Values estimated by a neural network for materials that may not exist (not simulated directly).

* HgSn(BO3)2 [No. 148]: ML-r²SCAN εs 11
* aluminum iodate (Al(IO3)3) [No. 173]: ML-r²SCAN εs 8
* La8Te2SeSO8 [No. 4]: ML-r²SCAN+rVV10 and HSE06 εs 20
* Sr2TeO5 [No. 15]: ML-r²SCAN εs 13
* Cs2Na4Co2O5 [No. 136]: ML-r²SCAN+U and HSE06 εs 10
* GdAlMo2O6 [No. 12]: ML-r²SCAN εs 14
* KMgF3 [Pm-3m]: ML-r²SCAN εs 6.3
* barium cuprate (BaCuO2) [No. 63]: ML-PBEsol+U εs 17
* Sr3PbMn4O10 [No. 31]: ML-r²SCAN+U and PBEsol+U εs 27
* zinc pyrophosphate (Zn2P2O7) [No. 12]: ML-r²SCAN εs 13
* IrAs3O9 [No. 41]: ML-r²SCAN εs 7
* Fe(SeO4)F [No. 15]: ML-r²SCAN+U and HSE06 εs 10
* ErSc3(BO3)4 [No. 155]: ML-r²SCAN+U and HSE06 εs 13
* Ag3VS4 [P-43m]: ML-r²SCAN and r²SCAN+rVV10 εs 5.8
* Ag2CuPO4 [No. 82]: ML-r²SCAN εs 12
* AgCrLiS4 [No. 8]: ML-r²SCAN and PBEsol+U εs 14